{"formula": "Hf2GeO6", "sg": "C2/m, monoclinic", "xc": "ML-r²SCAN+rVV10", "modulus of elasticity in tension [GPa]": 239}